Surrogate-model predictions

Compound	Functional	Remark	Work of separation [J/m²]
LaZn(100)/monoclinic Ga2O3(100) interface	estimated r2SCAN+rVV10	this method failed a lab check: work of separation	1.7